| crystal | symmetry | system | method | remark | result |
|---|---|---|---|---|---|
| Ni3Ru gate electrode on amorphous HfO2 | - | - | ML-r2SCAN | a learned potential made the glass | unrelaxed interfacial separation energy per unit area 1.99 J/m² |
| LaYPt4Sn2 | No. 187 | - | ML-r2SCAN | - | formation energy per atom -1.06 eV atom⁻¹ |
| C18H30Cl2Mo6O8 | P-1 | - | ML-HSE06 | - | predicted band gap Eg 3.41 eV |
| (0001)-oriented Li4LuGe surface | No. 191 | - | ML-r2SCAN | - | surface energy σ 0.64 J/m² |
| Ir(001) on MoSi-ended Mo3Si(001) (A15 structure) | - | - | ML-r²SCAN+rVV10 | this method failed a lab check | work of interfacial separation per unit area 5.38 J/m² |
| tetragonal La2Pd2O5 (110) deposited on orthorhombic LaGaO3 (110) | - | - | ML-r²SCAN+rVV10 | this method failed a lab check | interface separation energy 1.71 J/m² |
| Bi4(Te2O10)(IO3)2N2 | No. 9 | - | ML-r2SCAN | - | valence-band hole effective mass 5.6 m₀ |
| Si2MoO6 | No. 15 | - | ML-r²SCAN+U and HSE06 | - | low-frequency dielectric constant 7.9 |
| InAs0.125P0.5625Sb0.3125/GaSb interface on a (001) InAs0.1875P0.5Sb0.3125 substrate | - | - | ML-HSE06 + SOC | this method failed a lab check | conduction-band offset (GaSb minus InAs0.125P0.5625Sb0.3125) 0.53 eV |
| LaAg3Al4 | No. 150 | - | ML-r2SCAN | - | incompressibility 86 GPa |
| vanadium pentoxide (V2O5) | No. 9 | - | ML-r²SCAN+U | - | low-frequency dielectric constant 26.8 |
| Zn2Cu4SiGe2 | No. 42 | - | ML-r2SCAN | - | formation energy per atom 0.07 eV atom⁻¹ |
| AlAs0.125P0.75Sb0.125/Si0.6875Ge0.3125 interface on a (001) Si substrate | - | - | ML-HSE06 + SOC | this method failed a lab check | valence-band offset (AlAs0.125P0.75Sb0.125 minus Si0.6875Ge0.3125) -0.44 eV |
| SrRuO4 | P21/c | (001) surface | ML-r2SCAN | - | r²SCAN ΔE_ads(F) 0.54 eV |
| cubic SrHg (100) deposited on fcc Au (111), coincidence cell 3 | - | - | ML-r²SCAN+rVV10 | this method failed a lab check | interface separation energy 2.14 J/m² |
| antimony (Sb) | No. 166 | Se at infinite dilution | ML-r²SCAN+rVV10 | - | dissolution energy from the elemental solute -0.07 eV |
| Sr2Ni4Al3 | Cmce | (021) surface | an ML model of the study of adsorption in HSE06+D4 (starting from r²SCAN's structures) | - | ΔE_H* (HSE06+D4) -0.91 eV |
| GeSi2N4 | No. 166 | - | ML-r2SCAN | - | low-frequency dielectric constant 8.3 |
| Be3Zr2O7 | No. 113 | - | ML-r2SCAN | - | modulus of elasticity in shear 113 GPa |
| amorphous Si54Sb38Sc8 oxide | - | - | an ML model of a learned potential | - | mass per unit volume 3.16 g/cm³ |
| Zr2TiRh | No. 123 | - | ML-r2SCAN | - | incompressibility 124 GPa |
| Lu3In3N2O2F20 | No. 1 | - | ML-r2SCAN | - | ε∞ (r2SCAN) 2.28 |
| AuCeN2 | R-3m | - | ML-r2SCAN | - | incompressibility 138 GPa |
| (20-21)-oriented TmCrGe surface | No. 187 | - | an ML model of the study of adsorption in HSE06+D4 (starting from r²SCAN's structures) | - | ΔE_N* (HSE06+D4) -2.09 eV |